Every entry in this file is a machine-learned estimate of what the listed functional would return, not a calculated or measured result. Some random noise has been added.

For reference, the estimated DFT (r2SCAN) interfacial segregation energy (energy at the preferred interface site, taking the semiconductor interior as zero) for one zinc atom in an interstitial position located at the Si (100)/Zr<sub>0.7</sub>La<sub>0.3</sub>O<sub>1.85</sub> boundary (remark: an idealized interface; a learned potential made the glass) is -1.13 eV.
Next is an extra scandium atom between lattice sites at the interface between Y and Si (100) (remark: an idealized interface), where estimated DFT (r2SCAN) puts the interfacial segregation energy at -1.84 eV.
The estimated DFT (r2SCAN) functional places the segregation energy (dopant energy at the best interface site minus that inside the semiconductor) for the NbB<sub>2</sub>/Ge (100) heterointerface hosting substitutional silicon (remark: an idealized interface) at -0.1 eV.
In the case of one antimony atom in place of a host Si atom at the interface between Nb<sub>3</sub>Ge and Si (100) (remark: an idealized interface), the energy of segregation (dopant at the optimal interface site minus dopant in the semiconductor) from estimated DFT (r2SCAN) is -1.33 eV.
We report the estimated DFT (r2SCAN) interface segregation energy (lowest-energy interface site minus semiconductor bulk site) for a substitutional tin atom at the TiCu/Si (100) interface (remark: an idealized interface) as -0.5 eV.
In estimated DFT (r2SCAN), the dopant segregation energy (best interface site relative to the semiconductor interior, negative if the interface is preferred) associated with gallium occupying one Si site at the Si (110) face beneath a layer of VSi<sub>2</sub> (remark: an idealized interface) is about -0.8 eV.
The predicted interface segregation energy (lowest-energy interface site minus semiconductor bulk site) for the HfMo<sub>2</sub>/SiGe (100) heterointerface hosting an interstitial sulfur atom (remark: an idealized interface), using estimated DFT (r2SCAN), is -4.0 eV.
Using estimated DFT (r2SCAN), we find that the interfacial dopant segregation energy for a single magnesium atom replacing Ge at the junction of CoSi<sub>2</sub> and Ge (100) (remark: an idealized interface) is -1.39 eV.
For the segregation energy for an interface between In<sub>0.9</sub>P<sub>0.1</sub>O<sub>1.6</sub> and Si (100) containing substitutional beryllium on the Si site (remark: an idealized interface; a learned potential made the glass), the estimated DFT (r2SCAN) value is -2.7 eV.
The estimated DFT (r2SCAN) functional places the energy of segregation (dopant at the optimal interface site minus dopant in the semiconductor) for magnesium on the Si sublattice placed at the Nb<sub>3</sub>Ge-on-Si (111) interface (remark: an idealized interface) at -3.9 eV.
